Estimated by a model fitted to DFT

We ran ML-r2SCAN+rVV10 on P-6m2 LiPd(0001) on P-6m2 GaSe(0001) (remark: this method failed a lab check: work of separation) and found that its work of separation per unit area is 0.94 J m⁻².
We ran ML-r2SCAN+rVV10 on Pnma Ni2Si(101) on Immm Ti3B4(001) and found that its work of separation per unit area is 4.13 J m⁻².
When W(100) (Im$\bar{3}$m)/Pt$_5$Se$_4$(001) (P2$_1$/c) is calculated with ML-r2SCAN+rVV10, the work of separation per unit area is 3.16 J m⁻².
When BaZrO$_3$(110) (Pm$\bar{3}$m)/NaBr(110) (Fm$\bar{3}$m) is calculated with ML-r2SCAN+rVV10, the work of separation per unit area is 1.02 J m⁻².
We ran ML-r2SCAN+rVV10 on TaN(10$\bar{1}$1) (P$\bar{6}$m2)/MgPd(111) (Pm$\bar{3}$m) and found that its work of separation per unit area is 3.36 J m⁻².
When I41/amd Sn(110) on Pm-3m ScAl3(100) is calculated with ML-r2SCAN+rVV10, the work of separation per unit area is 1.75 J m⁻².
When HfB$_2$(11$\bar{2}$0) (P6/mmm)/Bi$_2$O$_2$Se(101) (I4/mmm) is calculated with ML-r2SCAN+rVV10 (remark: this method failed a lab check: work of separation), the work of separation per unit area is 1.49 J m⁻².
We ran ML-r2SCAN+rVV10 on Pm-3m NbIr3(111) on Fm-3m Pd(100) and found that its work of separation per unit area is 4.5 J m⁻².
When Be(0001) (P6$_3$/mmc)/Fe$_2$B(211) (I4/mcm) is calculated with ML-r2SCAN+rVV10, the work of separation per unit area is 4.45 J m⁻².
When I41/amd MoB(001) on Pm-3m Ni3Si(100) is calculated with ML-r2SCAN+rVV10, the work of separation per unit area is 5.65 J m⁻².
When TiAlN$_2$(001) (P4/mmm) [rock salt (100)]/Ni$_2$B(211) (I4/mcm) is calculated with ML-r2SCAN+rVV10, the work of separation per unit area is 3.05 J m⁻².
We ran ML-r2SCAN+rVV10 on YRh$_2$(110) (Fd$\bar{3}$m)/NaCl(110) (Fm$\bar{3}$m) (remark: this method failed a lab check: work of separation) and found that its work of separation per unit area is 0.82 J m⁻².